Values estimated by a neural network for possibly hypothetical materials (not calculations).

With ML-r2SCAN+rVV10, we obtain for AsSb$_{2}$Sr$_{6}$Te$_{3}$ (C2/m) an estimated bandgap of 0.00 eV.

With ML-r2SCAN, we obtain for CaYb2Ge4IrPd8 (P4mm) an estimated bandgap of 0.00 eV.

With ML-r2SCAN+rVV10, we obtain for Cs4PPt2Se4S3 (Cm) an estimated bandgap of 0.83 eV.

With ML-r2SCAN, we obtain for Re$_{2}$TiVW$_{4}$ (P$\bar{3}$m1) an estimated bandgap of 0.00 eV.

With ML-r2SCAN, we obtain for Na3Al3Hg5Au4F34 (P-1) an estimated bandgap of 2.34 eV.

Calculations on CeHfSn$_{2}$ (I$\bar{4}$2m) with ML-r2SCAN yield an estimated bandgap of 0.00 eV.

With ML-PBEsol, we obtain for Ti2NSb (P63/mmc) an estimated bandgap of 0.00 eV.

Calculations on Hg$_{3}$Ni$_{3}$Ti$_{5}$Tl$_{10}$ (C2/m) with ML-r2SCAN yield an estimated bandgap of 0.00 eV.

With ML-r2SCAN, we obtain for NiPRh (P$\bar{6}$2m) an estimated bandgap of 0.00 eV.

Calculations on B$_{36}$GeSc$_{8}$Ti$_{9}$ (R$\bar{3}$m) with ML-r2SCAN yield an estimated bandgap of 0.00 eV.

With ML-r2SCAN+rVV10, we obtain for BeBr$_{4}$Tl$_{2}$ (I4/mmm) an estimated bandgap of 3.48 eV.

With ML-r2SCAN+rVV10, we obtain for FrSbSr (P4/nmm) an estimated bandgap of 1.44 eV.